ML-r²SCAN+rVV10 predicts that rhombohedral NaInI$_4$ (space group R3c) has an effective mass of holes in the c direction of 2.71 m0. ML-r²SCAN gives Sr6(BP4O16)(PO4) (space group I-4c2) a conduction-band Fröhlich electron–phonon coupling constant of 4.2. ML-r²SCAN gives rhombohedral V$_2$GaC (space group R$\bar{3}$m) a reflectivity for light of wavelength 650 nm of 51.2 %. ML-r²SCAN predicts that orthorhombic TiIrRhZn (space group Pmmm) has a sound velocity v$_T$ (shear mode) of 2.80 km s⁻¹. ML-r²SCAN gives orthorhombic MgAl$_2$ (space group Imma) an imaginary dielectric function ε$_2$ (interband only) at 5 eV of 1.60. ML-r²SCAN and r²SCAN+rVV10 gives orthorhombic Na$_2$GeTeO$_2$ (space group Imm2) an α$_{el}$ of 13.5 Å³ per formula unit. ML-r²SCAN predicts that Fr2TlGaF6 (space group Fm-3m) has an E$_g$ (r2SCAN, no SOC) of 5.35 eV. ML-r²SCAN+rVV10 gives orthorhombic SrLaCuTe$_2$Se (space group Cmcm) an effective mass of holes in the c direction of 1.44 m0.